Assume the ML-estimated high-frequency dielectric constant of SrCdSe4Sn is 6.3. Similarly, the ML-estimated high-frequency permittivity of SrYGaO4 is 4.20. The ML-estimated ion-clamped dielectric constant of Mg0.644Fe0.276O equals 3.60.